Estimated by a model fitted to DFT

ferroelectric orthorhombic HfO2, complex formed by a W atom occupying a Hf lattice site and C in an interstitial position (W_Hf–C_i)
functional: surrogate HSE06
binding energy Eb (W_Hf^{0} + C_i^{0} ⇌ (W_Hf–C_i)^{0}, isolated defects minus complex): 1.53 eV